# ML estimates for possibly hypothetical materials (not simulated directly)

We ran ML-DFT-HSE06 on LiPS2 (space group Cc) and found that its estimated Eg is 2.2 eV.
We ran ML-DFT-HSE06 on BaCa2Ti4F22 (space group C2) and found that its estimated Eg is 6.6 eV.
When AlMoP3Ru (space group P2_1/m) is calculated with ML-DFT-HSE06, the estimated Eg is 0.0 eV.
When CaAl2SiTe4S2 (space group P1) is calculated with ML-G0W0 with spin-orbit coupling, the estimated Eg is 3.2 eV.
When CsCaPrAg6Te6 (space group P21) is calculated with ML-DFT-HSE06 (remark: 4f levels left out), the estimated Eg is 1.5 eV.
When Fe2(TlH4N2S)2(NO)4(S2O3) (space group P-1) is calculated with ML-DFT-HSE06, the estimated Eg is 3.0 eV.
We ran ML-DFT-HSE06 on C10H14CuIS2 (space group C2/m) and found that its estimated Eg is 3.4 eV.
We ran ML-DFT-HSE06 on Cd4Hg2B6Se5S10 (space group P2_1/c) and found that its estimated Eg is 2.7 eV.